Crystal  Theory  Remark  Separation work [J/m^2]
cubic RbMnF3(100)/tetragonal Sr2Nb5O9(001)  ML-r2SCAN+rVV10  this method failed a lab check  1.91
tetragonal BaTiO3(110)/hexagonal LaGa2(10-12)  ML-r2SCAN+rVV10  this method failed a lab check  1.86
thortveitite-type In2Si2O7(110)/cubic LaP(100)  ML-r2SCAN+rVV10  this method failed a lab check  1.21
I-42d SiO2(101) on R-3m CuRhO2(01-12)  ML-r2SCAN+rVV10  this method failed a lab check  2.08
tetragonal Cu2ZnSnSe4(100)/monoclinic Al2O3(100)  ML-r2SCAN+rVV10  this method failed a lab check  0.20
R-3m Sb(0001) on Im-3m W(110), fit 4  ML-r2SCAN+rVV10  this method failed a lab check  1.95
hexagonal VB2(10-11)/rutile IrO2(110)  ML-r2SCAN+rVV10  this method failed a lab check  2.85
tetragonal ZrO2(001)/tetragonal ZrO2(100), fit 4  ML-r2SCAN+rVV10  this method failed a lab check  2.21
rhombohedral NaYS2(10-14)/cubic GaAs(110)  ML-r2SCAN+rVV10  this method failed a lab check  0.53
fcc Cu(100)/orthorhombic Sr2Ge(100)  ML-r2SCAN+rVV10  this method failed a lab check  1.38
I4/mcm Nb5Si3(101) on Fd-3m MgAl2O4(100), fit 2  ML-r2SCAN+rVV10  this method failed a lab check  2.54
cubic MgSe(100)/hexagonal CaP(10-10)  ML-r2SCAN+rVV10  this method failed a lab check  0.90